formula  space group  functional  electrical resistivity at 300 K [uOhm cm]
orthorhombic Sr2Pd3Al5  Ibam  ML-r²SCAN  50
cubic Zn2Ga3Cu8Pt  Fm-3m  ML-PBEsol + spin-orbit coupling  10.1